We used a machine-learned model to estimate what the named method would give for every value below; these are not calculations or measurements. Some random noise has been added.

Evaluating the pairing energy (isolated neutral defects minus neutral pair, positive if bound) for the W-on-Ti substitution and a single Sc interstitial in adjacent positions in the anatase TiO2 lattice with surrogate HSE06 gives 1.8 eV.
In surrogate r2SCAN+rVV10, the relaxed work of separation associated with the Au(001)-on-TaN-ended Ta2N(10-11) (ε-Fe2N structure) interface carrying S at 2.1 atoms per nm² (remark: this method has passed no lab check, and failed one on pairs that react) is 1.6 J/m2.
For Ag(001) in contact with CaF2(111) (fluorite structure) across an interface containing 10.1 atoms/nm² of B (remark: this method failed a lab check: a work of adhesion's change between two substrates), we find the surrogate r2SCAN+rVV10 relaxed work of separation (impurity left on the energetically preferred surface) to be 0.3 J/m².
Question: For interstitial Mo sitting between the amorphous Al2Ti2O7 film and the Si(001) surface (remark: an idealized interface; a learned potential made the glass), what is the dopant segregation energy in surrogate r2SCAN? Answer: 0.62 eV.
Density functional theory with surrogate r2SCAN puts the segregation energy (minimum dopant energy over interface sites minus its energy within the semiconductor) for one B atom in an interstitial position in the interfacial region of NbIr (relaxed from COD 2310164)/Si(110) (remark: an idealized interface) at -3.4 eV.
Surrogate r2SCAN best-site segregation energy (interface minus semiconductor interior) for Zr at an interstitial site at the buried interface of ErAu (relaxed from COD 1510124)-covered SiGe(110) (remark: an idealized interface): -2.63 eV.
Within surrogate r2SCAN, the segregation energy (minimum dopant energy over interface sites minus its energy within the semiconductor) for interstitial C at an interface site in the ScCo/SiGe(001) stack (remark: an idealized interface) comes to -2.59 eV.
For the Sb(0001)-on-S-ended Ti2SC(0001) (211 MAX structure) interface carrying H at a dose of 5.7e14 cm^-2 (remark: this method has passed no lab check, and failed one on pairs that react), the relaxed interfacial work of separation at the surrogate r2SCAN+rVV10 level of theory is 0.5 J/m².
